fwiw the ML-estimated band gap of In₃As₀.₇₄P₂.₂₆ is 1.16 eV
fwiw the ML-estimated band gap of Cs₀.₇Rb₀.₃AsO₂ is 3.81 eV
fwiw the ML-estimated band gap of CuVLiSe₄ is 1.70 eV
fwiw the ML-estimated band gap of BiCu₂K₂Se₄ is 1.02 eV
fwiw the ML-estimated band gap of Mo0.9W0.1S0.28Se1.72 is 1.54 eV
fwiw the ML-estimated band gap of EuRbH₃ is 2.32 eV
fwiw the ML-estimated band gap of K₃BO₃ (space group P6₃/m) is 4.37 eV
fwiw the ML-estimated band gap of Hf₀.₆Zr₀.₄O₂ is 5.59 eV
fwiw the ML-estimated band gap of NaSi₀.₆₅Ge₀.₃₅ is 1.90 eV
fwiw the ML-estimated band gap of Fe₂AlCs₉O₈ is 2.20 eV
fwiw the ML-estimated band gap of Ba₃P₂ZnO₉ is 6.36 eV